Surrogate-model predictions

| compound | functional | remark | work of separation [J/m²] |
|---|---|---|---|
| Fm-3m NaCl(110) grown on P-4m2 AlInP2(112) [zincblende (110)] | surrogate r2SCAN+rVV10 | - | 0.84 |
| Pbcn W2C(010) on Pnma Nb2C(100) | surrogate r2SCAN+rVV10 | - | 5.13 |
| Fd-3m HfMo2(111) on C2/m ZnV2O6(10-1) | surrogate r2SCAN+rVV10 | this method failed a lab check: work of separation | 3.72 |
| I4_1/amd Mo2N(001) grown on P2_1/m HfTe3(001) | surrogate r2SCAN+rVV10 | - | 1.56 |
| P63/mmc Tl(10-10) on P2/c GdTaO4(001) | surrogate r2SCAN+rVV10 | this method failed a lab check: work of separation | 0.5 |
| Pnma PtGe(101) on Pm-3m VRh3(110) | surrogate r2SCAN+rVV10 | - | 3.86 |
| Im-3m W(110) grown on P-6m2 TaN(10-10) | surrogate r2SCAN+rVV10 | - | 3.47 |
| P42/mnm CoGa3(001) on P42/nmc HgI2(001) | surrogate r2SCAN+rVV10 | this method failed a lab check: work of separation | 0.82 |
| Fm-3m CsF(100) on P42/mnm GeO2(100) | surrogate r2SCAN+rVV10 | - | 0.29 |
| P2_1/c Pt5Se4(001) grown on F-43m InSb(100) | surrogate r2SCAN+rVV10 | this method failed a lab check: work of separation | 1 |
| Cmcm TaB(010) grown on Pnna GeAsSe(001) | surrogate r2SCAN+rVV10 | this method failed a lab check: work of separation | 2.73 |
| Pm-3m Sc3InN(110) grown on Fm-3m KF(100) | surrogate r2SCAN+rVV10 | this method failed a lab check: work of separation | 0.79 |
| P6_3/mmc Pt2Si3(0001) grown on P-1 HfZrO4(101) [baddeleyite (-101)] | surrogate r2SCAN+rVV10 | this method failed a lab check: work of separation | 1.67 |
| Im-3m Na(110) grown on Fm-3m PtSn2(111) | surrogate r2SCAN+rVV10 | - | 1.25 |
| Tl(0001) deposited on C54-type TiSi2(010) | surrogate r2SCAN+rVV10 | this method has passed no lab check, and failed one on pairs that react | 1.23 |
| I4/mmm NbGa3(101) grown on Fm-3m ScS(100) | surrogate r2SCAN+rVV10 | - | 1.39 |